A fitted model's guesses:

We ran ML-r²SCAN on HoPd5Si (P4mm) and found that its plasma frequency is 4.15 eV.
We ran ML-r²SCAN on La24Si7PtAu24 (Pbam) and found that its plasma frequency is 1.98 eV.
We ran ML-r²SCAN on Y3Cu4Sb2 (P-62m) and found that its plasma frequency is 2.81 eV.
When CuAuSc2 (I4/mmm) is calculated with ML-r²SCAN, the plasma frequency is 4.52 eV.
We ran ML-r2SCAN+rVV10 on Ti4NbTe8 (Cm) and found that its plasma frequency is 1.34 eV.
We ran ML-r²SCAN on La2MnCu6N4 (Imm2) and found that its plasma frequency is 2.15 eV.
When Cu6Mn5Al (Pmma) is calculated with ML-r²SCAN, the plasma frequency is 3.75 eV.
When Nb2O3F3 (C2/c) is calculated with ML-r2SCAN+rVV10, from the Fermi surface, the mean plasma frequency is 3.06 eV.
When Nb6RuPd (Pm-3) is calculated with ML-r²SCAN, the plasma frequency is 3.52 eV.
When AlCr2Ga3Ni4 (P-6m2) is calculated with ML-r²SCAN, the plasma frequency is 2.69 eV.
We ran ML-r²SCAN on Sr3NiCu3 (C2/m) and found that its plasma frequency is 2.82 eV.
When V10Si6C (P-31m) is calculated with ML-r²SCAN, the plasma frequency is 2.84 eV.
When Cu2AgSi2 (P4/mbm) is calculated with ML-r²SCAN, the plasma frequency is 5.27 eV.
We ran ML-r²SCAN on Y4TiSi5 (P4/mmm) and found that its plasma frequency is 2.97 eV.
When Sc5Nb29Cr21 (Cmmm) is calculated with ML-r²SCAN, the plasma frequency is 2.92 eV.
We ran ML-r²SCAN on YRu2Al2B (P-3m1) and found that its plasma frequency is 4.17 eV.